Surrogate-model predictions

Compound	Theory	Remark	Work of separation (WoS) [J m⁻²]
half-Heusler NbFeSb(110)/pyrochlore Lu2Sn2O7(110) interface	estimated r2SCAN+rVV10	-	1.5
cubic RuAl(111)/orthorhombic Co2Si(101) interface	estimated r2SCAN+rVV10	-	4.86
hexagonal NiSb(10-10)/C15 HfMo2(110) interface	estimated r2SCAN+rVV10	-	3.73
Cmcm Hf3AlN(021) on Im-3m W(110)	estimated r2SCAN+rVV10	-	4.74
CrB-type NiB(010)/rhombohedral UO2F2(0001) interface	estimated r2SCAN+rVV10	this method failed a lab check: work of separation	0.48
Pnma Ni2Ge(001) on F-43m BeS(100)	estimated r2SCAN+rVV10	this method failed a lab check: work of separation	1.77
fcc Co(100)/trigonal Co2AlSi2(11-20) interface	estimated r2SCAN+rVV10	-	3.86
I4/mcm Ba3SiO5(001) on R-3m NaRhO2(10-14)	estimated r2SCAN+rVV10	-	0.75